Estimates for ideal, clean interfaces

surrogate r2SCAN+rVV10 predicts that Cu3Au(110) [Pm-3m] covered by V6Si5(011) [Ibam] has a work of separation of 3.05 J/m².

surrogate r2SCAN+rVV10 predicts that Rh(111) on YAlO3(001) (orthorhombic perovskite structure) (remark: this method failed a lab check: a work of adhesion's change between two substrates) has a work of separation of 1.72 J/m².

surrogate r2SCAN+rVV10 predicts that InBi(001) [P4/nmm] covered by Ti6O(10-10) [P-31c] has a work of separation of 2.5 J/m².

surrogate r2SCAN+rVV10 gives R32 Ni3S2(01-12) on R-3m PtCoO2(01-12) a work of separation of 2.09 J/m².

surrogate r2SCAN+rVV10 predicts that R-3m RbSmS2(10-14) on F-43m ErNiSb(110) has a work of separation of 1.01 J/m².

surrogate r2SCAN+rVV10 predicts that ZnS(110) [F-43m] covered by ZrW2(111) [Fd-3m] (remark: this method failed a lab check: work of separation) has a work of separation of 2.64 J/m².

surrogate r2SCAN+rVV10 predicts that BaI2(001) [Pnma] covered by Cu(111) [Fm-3m] (remark: this method failed a lab check: work of separation) has a work of separation of 0.66 J/m².

surrogate r2SCAN+rVV10 gives Cu(111) [Fm-3m] covered by NiSb2(010) [Pnnm] a work of separation of 1.8 J/m².

surrogate r2SCAN+rVV10 gives P4/nmm LaSF(101) on Cmcm AgCuS(110) a work of separation of 0.95 J/m².

surrogate r2SCAN+rVV10 predicts that YI3(0001) [R-3] covered by Y2BiO2(001) [I4/mmm] (remark: this method failed a lab check: work of separation) has a work of separation of 0.74 J/m².

surrogate r2SCAN+rVV10 predicts that Ba2BiSbO6(10-11) [R-3] covered by Co2Al9(101) [P2_1/c] (remark: this method failed a lab check: work of separation) has a work of separation of 2.07 J/m².

surrogate r2SCAN+rVV10 predicts that P63/mmc Ta4AlC3(0001) on P6/mmm SrAg5(0001) has a work of separation of 2.93 J/m².

surrogate r2SCAN+rVV10 gives HfTe2(0001) [P-3m1] covered by LuRh2(100) [Fd-3m] a work of separation of 1.39 J/m².

surrogate r2SCAN+rVV10 predicts that KLaO2(0001) [R-3m] covered by PbTiO3(100) [P4mm] has a work of separation of 0.46 J/m².

surrogate r2SCAN+rVV10 predicts that ZnSb2O6(100) [P4_2/mnm] covered by CuPN2(101) [I-42d] has a work of separation of 1.33 J/m².

surrogate r2SCAN+rVV10 gives V2AlC(0001) [P6_3/mmc] covered by FeRh(110) [Pm-3m] a work of separation of 4.72 J/m².